Compound; Method; Unrelaxed work of adhesion [J m-2]
gallium selenide monolayer in contact with Cu3Au(111); ML-r²SCAN+rVV10; 0.6